Rough figures, taken from calculations and perturbed at random.

Our approximate r2SCAN with HSE06 band edges estimate of the φ_Bp for the interface between NbCr₂ and F-terminated diamond(111) (remark: this method failed its lab check) is 4.49 eV.
The value we adopt for the approximate r²SCAN E_seg,min of vanadium in W at 850 K is about -0.3 eV.
Q: What is the approximate HSE ΔE_m ([0 0 1] direction) for Cr hopping between interstitial positions in rutile SnO₂ (3+ charge state, unpaired electrons: 3) (remark: By the program's test, r2SCAN's top is a crossing of two electronic states, and not a smooth saddle)? A: about 1.54 eV.
Turning to Ni hopping between interstitial positions in monoclinic HfO₂ (neutral charge state), the approximate r²SCAN 3D migration energy E_m (upper bound) amounts to 2.7 eV.
If you need the E_seg,min for the Mg impurity in Rh at T = 600 K, approximate r²SCAN gives about -0.47 eV.
The table lists the approximate r²SCAN E_b(sol–vac) (attraction positive) for Re migration by the vacancy mechanism in Ta (Im-3m, bcc, on Ta's site, paired with a vacancy of Ta) as 0.20 eV.
Result for a film of Cu₂ZnSiTe₄(110) [I4̄2m] on BaTiO₃(100) [P4mm], approximate r2SCAN+rVV10 with HSE06 band edges level, valence band offset E_v(Cu₂ZnSiTe₄) − E_v(BaTiO₃): about 2.41 eV.
If you need the migration barrier for 3D percolation for Mg hopping between interstitial positions in rhombohedral YOF (2+ charge state) (remark: The lowest form's or the saddle's largest moves, in the smaller cell and then in HSE06, add up to over 0.8 Å, so HSE06's value is less sure), approximate HSE gives about 3.1 eV.
The table lists the approximate HSE06 with spin–orbit coupling conduction band offset E_c(GaSb) − E_c(Al₀.₈₇₅Ga₀.₁₂₅As₀.₂₅Sb₀.₇₅) for Al0.875Ga0.125As0.25Sb0.75/GaSb on GaSb(001) as about -0.3 eV.
For Pt hopping between interstitial positions in hexagonal La₂O₃ (2+ charge state), approximate r²SCAN gives the migration barrier within the (0 0 1) plane as about 1.32 eV.
Within the approximate r2SCAN+rVV10 with HSE06 band edges approximation, the conduction band offset E_c(CaCrO₄) − E_c(As₂Te₃) for a film of CaCrO₄(100) [I4₁/amd] on As₂Te₃(001) [C2/m] takes the value -0.47 eV.
